{"compound": "AlSi8As", "space_group": "R3m, No. 160", "method": "ML-r2SCAN", "hole effective mass [m0]": 0.39}
{"compound": "Fr6NdZn3Br6Cl9", "space_group": "P-42m, No. 111", "method": "ML-r2SCAN+rVV10", "hole effective mass [m0]": 3.2}
{"compound": "SrScO(BO3)", "space_group": "Pnma, No. 62", "method": "ML-r2SCAN", "hole effective mass [m0]": 2.43}
{"compound": "C6H8N6O4", "space_group": "P-1, No. 2", "method": "ML-r2SCAN+rVV10", "hole effective mass [m0]": 6.8}
{"compound": "BaHf7W2N14", "space_group": "Cm", "method": "ML-r2SCAN, averaged at 300 K, over all directions", "average effective mass of holes [m0]": 2.30}
{"compound": "InTiSbO6", "space_group": "P42nm, No. 102", "method": "ML-r2SCAN", "hole effective mass [m0]": 1.76}
{"compound": "Sr6Y2Ga4O15", "space_group": "C2, No. 5", "method": "ML-r2SCAN", "hole effective mass [m0]": 8.0}
{"compound": "Tl2PbCeSe4", "space_group": "P2/m, No. 10", "method": "ML-r2SCAN+rVV10", "hole effective mass [m0]": 0.59}
{"compound": "Hf2Sb6Se15", "space_group": "P42/mnm, No. 136", "method": "ML-r2SCAN+rVV10", "hole effective mass [m0]": 0.98}
{"compound": "C16H20Ga4MoN4O20", "space_group": "I-42m, No. 121", "method": "ML-r2SCAN+rVV10", "hole effective mass [m0]": 14.0}
{"compound": "Na2HfTeO6", "space_group": "Fm-3m", "method": "ML-r2SCAN", "hole effective mass [m0]": 2.19}
{"compound": "B13H22N2O2", "space_group": "P-1, No. 2", "method": "ML-r2SCAN+rVV10", "hole effective mass [m0]": 16.8}
{"compound": "Rb2YNpTe2S2", "space_group": "Pbam, No. 55", "method": "ML-r2SCAN+rVV10", "hole effective mass [m0]": 1.23}
{"compound": "Na5ScCl4F4", "space_group": "P21, No. 4", "method": "ML-r2SCAN+U", "hole effective mass [m0]": 8.5}
{"compound": "Ca2SiO4", "space_group": "C2221, No. 20", "method": "ML-r2SCAN+rVV10", "hole effective mass [m0]": 3.8}
{"compound": "Ba7Sn(BO3)6", "space_group": "R-3, No. 148", "method": "ML-r2SCAN", "hole effective mass [m0]": 15.2}
{"compound": "SrYTaS4", "space_group": "P21212", "method": "ML-r2SCAN+rVV10", "hole effective mass [m0]": 0.74}
{"compound": "La3Pr2Y5N5O30", "space_group": "P-1", "method": "ML-r2SCAN+U", "hole effective mass [m0]": 11.6}
{"compound": "GaSbO4", "space_group": "Pnma, No. 62", "method": "ML-r2SCAN+rVV10, averaged at 300 K", "average effective mass of holes [m0]": 2.89}
{"compound": "Rb2PbCe2S6", "space_group": "C2/m, No. 12", "method": "ML-r2SCAN+rVV10", "hole effective mass [m0]": 3.3}
{"compound": "Gd3LuBi12O28", "space_group": "P21/c, No. 14", "method": "ML-r2SCAN+U", "hole effective mass [m0]": 3.4}
{"compound": "(NH4)2VOF4·H2O", "space_group": "P21/c, No. 14", "method": "ML-r2SCAN+rVV10", "hole effective mass [m0]": 23.1}
{"compound": "Ca4N2Te", "space_group": "Cmcm", "method": "ML-r2SCAN", "hole effective mass [m0]": 1.03}
{"compound": "Al4As2Se3S9", "space_group": "C2/m, No. 12", "method": "ML-r2SCAN", "hole effective mass [m0]": 1.00}